Ir2SiU2 (211) surface [No. 127]; ML-r2SCAN; surface energy σ: 1.44 J/m²
amorphous Ti71Si21Ta8 oxide; ML-r²SCAN+rVV10 (remark: a learned potential made the glass); volumetric mass density: 3.88 g/cm³